Compound & Method & Remark & Schottky barrier to the conduction band [eV] \\
\hline
single-layer HfS$_2$/PdTe$_2$ & ML-r²SCAN+rVV10 with HSE06 band edges & this method failed a lab check & 0.3 \\
single-layer SnSe$_2$/Ti$_3$C$_2$Cl$_2$ & ML-r²SCAN+rVV10 with HSE06 band edges & this method failed a lab check & 0.2 \\
single-layer PdSe$_2$/Al(110) & ML-r²SCAN+rVV10 with HSE06 band edges & this method failed a lab check & 0.9 \\
single-layer HfSe$_2$/Pd(111) & ML-r²SCAN+rVV10 with HSE06 band edges & this method failed a lab check & 0.4 \\
single-layer arsenene/VN(100) & ML-r²SCAN+rVV10 with HSE06 band edges & this method failed a lab check & 0.3 \\
monolayer α-In2Se3 (tetrahedral In down) on PdTe2 & ML-r²SCAN+rVV10 with HSE06 band edges & this method failed a lab check & 0.7 \\
monolayer phosphorene on Td-MoTe2 & ML-r²SCAN+rVV10 with HSE06 band edges & this method failed a lab check & 0.9 \\
single-layer GaS/Rh(111) & ML-r²SCAN+rVV10 with HSE06 band edges & this method failed a lab check & 1.0 \\
monolayer WSe2 on RuO2(110) & ML-r²SCAN+rVV10 with HSE06 band edges & this method failed a lab check & 1.6 \\
single-layer BiOCl/TaSe$_2$ & ML-r²SCAN+rVV10 with HSE06 band edges & this method failed a lab check & 0.9 \\
single-layer GaS/TiN(100) & ML-r²SCAN+rVV10 with HSE06 band edges & this method failed a lab check & 0.2 \\
single-layer MoSe$_2$/Mg(0001) & ML-r²SCAN+rVV10 with HSE06 band edges & this method failed a lab check & 0.5 \\
single-layer ZrS$_2$/NbC(100) & ML-r²SCAN+rVV10 with HSE06 band edges & this method failed a lab check & 0.3 \\
single-layer MoSi$_2$N$_4$/1T-TaS$_2$ & ML-r²SCAN+rVV10 with HSE06 band edges & this method failed a lab check & 1.6 \\
single-layer GaSe/Au(111) & ML-r²SCAN+rVV10 with HSE06 band edges & this method failed a lab check & 1.0 \\
monolayer WSi2N4 on TiS2 & ML-r²SCAN+rVV10 with HSE06 band edges & this method failed a lab check & 2.4 \\
single-layer α-In$_2$Se$_3$ (tetrahedral In down)/As(0001) & ML-r²SCAN+rVV10 with HSE06 band edges & this method failed a lab check & 0.6 \\
monolayer GaTe on ZrC(100) & ML-r²SCAN+rVV10 with HSE06 band edges & this method failed a lab check & 0.5 \\
monolayer MoTe2 on VSe2 & ML-r²SCAN+rVV10 with HSE06 band edges & this method failed a lab check & 1.2 \\
single-layer α-In$_2$Se$_3$ (tetrahedral In down)/IrTe$_2$ & ML-r²SCAN+rVV10 with HSE06 band edges & this method failed a lab check & 1.0 \\
single-layer MoSi$_2$N$_4$/IrTe$_2$ & ML-r²SCAN+rVV10 with HSE06 band edges & this method failed a lab check & 1.4 \\
single-layer WSSe (S side down)/Rh(110) & ML-r²SCAN+rVV10 with HSE06 band edges & this method failed a lab check & 0.8 \\
single-layer MoTe$_2$/Au(100) & ML-r²SCAN+rVV10 with HSE06 band edges & this method failed a lab check & 0.7 \\
single-layer ZrNCl/Pd(100) & ML-r²SCAN+rVV10 with HSE06 band edges & this method failed a lab check & 0.2 \\
single-layer SnO/RhTe$_2$ & ML-r²SCAN+rVV10 with HSE06 band edges & this method failed a lab check & 2.2 \\
single-layer ZrS$_3$/W(100) & ML-r²SCAN+rVV10 with HSE06 band edges & this method failed a lab check & -0.1 \\
single-layer GaTe/Y(0001) & ML-r²SCAN+rVV10 with HSE06 band edges & this method failed a lab check & 1.0 \\
single-layer MoSSe (Se side down)/Y(0001) & ML-r²SCAN+rVV10 with HSE06 band edges & this method failed a lab check & 0.6 \\
single-layer ZrSe$_2$/Cu$_3$Au(111) & ML-r²SCAN+rVV10 with HSE06 band edges & this method failed a lab check & 0.2 \\
monolayer PtSe2 on Re(10-10) & ML-r²SCAN+rVV10 with HSE06 band edges & this method failed a lab check & 1.5 \\
single-layer WSe$_2$/Cr(110) & ML-r²SCAN+rVV10 with HSE06 band edges & this method failed a lab check & 0.8 \\
single-layer ZrS$_2$/Pd(100) & ML-r²SCAN+rVV10 with HSE06 band edges & this method failed a lab check & 0.6 \\